Estimates for ideal, clean interfaces

film of Nb3Te(111) on fcc cobalt(111) | ML-estimated r2SCAN+rVV10 | work of separation per unit area 3.53 J m⁻²
Pmn21 Cu2MgSiSe4(110) on P63mc AlN(10-10) | ML-estimated r2SCAN+rVV10 | work of separation per unit area 0.95 J m⁻²